Compound & Space group & Method & Tensile modulus [GPa] \\
\hline
RbSc$_2$InTe$_3$Se & R3m & ML-r2SCAN meta-GGA & 45.6 \\
dilithium naphthalenedicarboxylate & P2$_1$/c & ML-r2SCAN meta-GGA & 35.0 \\
SnRuCa$_{14}$O$_{24}$ & Cm & ML-r2SCAN+rVV10 & 132 \\
BaLu$_2$Sc$_2$NiSb$_4$P$_2$ & P$\bar{6}$m2 & ML-r2SCAN+rVV10 & 102 \\